## Ag(001) on SiO2(0001) (quartz structure)
ML-r2SCAN+rVV10 results
remark: this method failed a lab check
W_sep: 0.31 J/m2

## Cu3Au(111)/B-terminated HfB2(0001)
ML-r2SCAN+rVV10 results
remark: this method failed a lab check
W_sep: 3.62 J/m2